ML-r2SCAN gives Pd12CoAu3 (space group Pmmm, No. 47) an ω_p of 4.83 eV. ML-HSE06 predicts that Ba4TiO6 (space group R-3c, No. 167) has an optical dielectric constant of 4.07. ML-r²SCAN+rVV10 with HSE06 band edges gives the cubic Cu3NbS4(110)/cubic Bi4Si3O12(100) heterointerface a ΔE_v (film relative to the substrate) of 1.92 eV. ML-r2SCAN predicts that KBe16Sb5O28 (space group Cmm2, No. 35) (remark: without LO-TO splitting) has a top zone-centre optical mode of 1030 cm⁻¹. ML-r²SCAN+rVV10 gives Ag2CdGeS4(100) (space group Pna21, No. 33) a VBM depth below vacuum of 6.00 eV. ML-r2SCAN gives Cr5Au3(001) (space group Cmmm, No. 65) a γ_surf of 1.46 J m-2. ML-HSE06 + SOC predicts that the Al0.8125Ga0.1875P/Al0.4375Ga0.5625As heterojunction, coherently strained to (001)-oriented GaAs (remark: this method failed a lab check) has a ΔE_c (second layer relative to the first layer) of 0.61 eV. ML-r2SCAN predicts that the (100) surface of Mg3HgS4 (space group I-42m) has a γ_surf of 0.62 J m-2. ML-r2SCAN predicts that V_Zn⁰ in Ba3Ni3Zn (space group Cmcm, No. 63) (zinc-rich environment) has an E_form of 0.98 eV. ML-r²SCAN+rVV10 with HSE06 band edges gives cubic KBr(100) contacted by monoclinic NbAs2(20-1) (remark: this method failed a lab check) a φ_Bn of 3.41 eV. ML-r2SCAN gives LaPtSb (space group P1) (remark: without LO-TO splitting) a top zone-centre optical mode of 168 cm⁻¹. ML-r2SCAN predicts that Ca5Sb3 (space group P63/mcm, No. 193) has an estimated electronic band gap of 0.00 eV. ML-r2SCAN predicts that CaIrAlGe2 (space group P3m1, No. 156) has an ω_p of 4.60 eV. ML-r²SCAN+rVV10 predicts that tetragonal Sn(100) on a trigonal TiS2(0001) substrate (remark: this method failed a lab check) has a work of separation per unit area of 0.61 J m-2. ML-r²SCAN+rVV10 with HSE06 band edges gives Cu(001)/andalusite-structured Al2SiO5(101) a φ_Bn of 2.73 eV. ML-r2SCAN gives the (110) surface of Nb6Ni16Ge7 (space group Fm-3m) a γ_surf of 2.08 J m-2. ML-r²SCAN+rVV10 predicts that S and Ag on each other's sites in CeAg2S3 (space group Cmmm) (charge: 0) has a formation energy of a close antisite pair of 1.87 eV. ML-r²SCAN+rVV10 with HSE06 band edges gives Ni_Mg in AgMg2GaTe4 (space group I-42m, No. 121) (remark: further charges may be stable) an acceptor level (−1/0) above E_v of 1.36 eV. ML-r2SCAN predicts that the (001) surface of Co2Be2Al (space group P4/mmm) has a work function Φ of 3.98 eV. ML-r2SCAN predicts that K2Ca3O4(110) (space group C2/c, No. 15) has a VBM depth below vacuum of 2.87 eV. ML-r2SCAN predicts that Y2Zr5In5Co3Pt5 (space group F-43m, No. 216) has a bulk modulus B_0 of 131 GPa. ML-HSE06 on a learned potential's paths predicts that K migration by the vacancy mechanism in Cs2KF3 (space group P-3m1) (charge: 1, path: the easiest) has a migration energy ΔE_m of 0.70 eV. ML-HSE06 gives a-As3Ge5Si4S88 (remark: a learned potential made the glass) an estimated energy gap excluding band tails of 3.24 eV. ML-r²SCAN+rVV10 predicts that two-layer PdSeO3 (remark: this method failed a lab check) has a separation energy per unit area of 0.408 J m-2.